Properties predicted by machine learning for known or invented materials (not first-principles results):

Calculations on S replacing P in Ca3Ge2P4 (P21/c) with ML-DFT-HSE06 (remark: further charges may be stable) yield an ε(0/+) − E_v of 1.38 eV. With ML-DFT-r2SCAN, we obtain for a (11-20) slab of Fe2Rh3Si (iron rhodium silicide) (P-3m1) a work function Φ of 4.79 eV. With ML-DFT-r2SCAN, we obtain for Pm2Ta3Ti2Ga3O19 (I41md) a shear modulus G of 102 GPa. Calculations on amorphous Y51Hf49 oxide with ML-r2SCAN with HSE06's shift (remark: a learned potential made the glass; this method failed a lab check) yield a predicted band gap energy by the Tauc method of 5.49 eV. Calculations on In0.75Al0.25As/GaAs0.0625Sb0.9375, strained to In0.0625Ga0.9375Sb (001) with ML-HSE06 + spin-orbit coupling (remark: this method failed a lab check) yield a CBO (second layer relative to the first layer) of 0.46 eV. Calculations on Mg2ScGaNi2Rh2 (P4/mmm) with ML-DFT-r2SCAN yield a shear modulus G of 65 GPa. With ML-DFT-r2SCAN, we obtain for ordered Zr0.75Hf0.25 (Pm-3m) an electrical resistivity at 300 K of 38.5 uOhm cm. Calculations on a (100) slab of Ca2(C2O4)(HPO3)2·4H2O (P-1) (from the bulk band edges) with ML-DFT-r2SCAN yield an E_vac − E_VBM of 7.49 eV. Calculations on a K antisite on the Pt site in K2Pt3Se4 (potassium platinum selenide) (Fddd) with ML-r2SCAN+rVV10 with HSE06 band edges (remark: further charges may be stable) yield an ε(-/0) − E_v of 0.52 eV. With ML-DFT-r2SCAN, we obtain for Co3Ga3O8 (cobalt gallium oxide) (R-3m) a valence-band hole effective mass of 5.1 m_0. Calculations on Ru in dilute solid solution in face-centered cubic elemental magnesium with ML-DFT-r2SCAN yield a ΔH_sol (elemental solute reference) of 0.08 eV. Calculations on O replacing P in Au2Cs2P2S6 (C2/m) with ML-DFT-HSE06 (remark: further charges may be stable) yield an ε(-/0) − E_v of 1.43 eV. With ML-DFT-HSE06, we obtain for an Al-site vacancy in AlN4SbZn2 (Pc) (remark: further charges may be stable) an ε(-/0) − E_v of 1.81 eV. With ML-r2SCAN with HSE06 band edges, we obtain for an Al interstitial defect in RbHfF5 (rubidium hafnium fluoride) (Cmce) (in the growth that favours it most) (remark: further charges may be stable) a formation energy with the Fermi level at midgap of -1.18 eV. With ML-r2SCAN with HSE06's shift, we obtain for Ta0.59Al0.29Si0.12O2.15 glass (remark: a learned potential made the glass; this method failed a lab check) a predicted band gap energy by the Tauc method of 4.87 eV. With ML-r2SCAN with hybrid band edges, we obtain for a film of amorphous Al0.9Mg0.1S1.05N0.26 on GaN (remark: a learned potential made the glass; this method failed a lab check) an electron barrier height of 1.78 eV.